- AgAsSe2 (space group P3m1): ML-r2SCAN+rVV10 (remark: without LO-TO splitting) maximum zone-center phonon frequency (no LO-TO splitting) 236 1/cm
- orthorhombic Fe2W3O12(100) surface: ML-r2SCAN IP 8.11 eV